YbPdGa₂ [No. 59] by ML-r2SCAN, from the Fermi surface → average plasma frequency 3.76 eV